Surrogate-model predictions

- CoAl(110) on SnO2(101) (rutile structure): ML-r2SCAN+rVV10 (remark: this method failed a lab check: a work of adhesion's change between two substrates) work of separation 2.7 J m-2
- CdAs₂(110) covered by Nb₂O₅(100): ML-r2SCAN+rVV10 work of separation 0.8 J m-2